Surrogate-model predictions

polar orthorhombic HfO2, substitutional F on the O site immediately neighbouring the Ni_i defect by ML-predicted HSE06 (remark: shallow levels aren't counted) -> energy of the +1/0 transition above the valence band top 5.05 eV
monoclinic ZrO2, Mo on Zr's site next to Ta on Zr's site by surrogate HSE06 (remark: shallow levels aren't counted) -> +3/+2 ionization level above the VBM 2.59 eV
4H-SiC (P63mc), Sn substituting for C paired with Cl at a site normally held by C at nearest-neighbour distance by ML-estimated HSE06 (remark: shallow levels aren't counted) -> transition level above valence band (+3/+2) 1.79 eV
α-Al2O3, Fe_Al-Ta_Al pair by ML-HSE06 (remark: shallow levels aren't counted) -> transition level above valence band (+1/0) 5.09 eV